Estimates for ideal, clean interfaces

Calculations on the LiNbO3 (11−20)/Sr (001) interface with ML-estimated r2SCAN+rVV10 (remark: this method failed a lab check: a work of adhesion's change between two substrates) yield an interfacial work of separation of 1.48 J/m^2.
With ML-estimated r2SCAN+rVV10, we obtain for tetragonal CuInSe2 (110) with an α-V3S (110) overlayer (remark: this method failed a lab check: work of separation) an interfacial work of separation of 1.49 J/m^2.
Calculations on P6/mmm TaB2(10-11) on P63mc CdSe(0001)B with ML-estimated r2SCAN+rVV10 (remark: this method failed a lab check: work of separation) yield an interfacial work of separation of 0.96 J/m^2.
Calculations on B2 NdZn (100) with a cubic SrPd2 (100) overlayer with ML-estimated r2SCAN+rVV10 yield an interfacial work of separation of 2.61 J/m^2.
Calculations on CrB-type NiB (111) with a tetragonal CoPt (001) overlayer with ML-estimated r2SCAN+rVV10 yield an interfacial work of separation of 4.54 J/m^2.
With ML-estimated r2SCAN+rVV10, we obtain for monoclinic TaAs2 (20-1) with a cubic V3Sb (100) overlayer an interfacial work of separation of 3.05 J/m^2.
With ML-estimated r2SCAN+rVV10, we obtain for Fm-3m ThGe(100) on Cmcm V2B3(010) an interfacial work of separation of 4.1 J/m^2.
With ML-estimated r2SCAN+rVV10, we obtain for orthorhombic Ta3S2 (010) with an orthorhombic IrGe (011) overlayer an interfacial work of separation of 0.77 J/m^2.
With ML-estimated r2SCAN+rVV10, we obtain for cubic CaS (100) with a cubic ZrRu (100) overlayer (remark: this method failed a lab check: work of separation) an interfacial work of separation of 1.71 J/m^2.
With ML-estimated r2SCAN+rVV10, we obtain for hexagonal NbAu2 (11-20) with a tetragonal SrGa4 (112) overlayer an interfacial work of separation of 2.44 J/m^2.
Calculations on orthorhombic CaSnO3 (010) with a cubic ScS (100) overlayer with ML-estimated r2SCAN+rVV10 (remark: this method failed a lab check: work of separation) yield an interfacial work of separation of 2.38 J/m^2.
Calculations on Fm-3m Co2MnSn(100) on R-3m NaTlO2(10-14) with ML-estimated r2SCAN+rVV10 (remark: this method failed a lab check: work of separation) yield an interfacial work of separation of 2.25 J/m^2.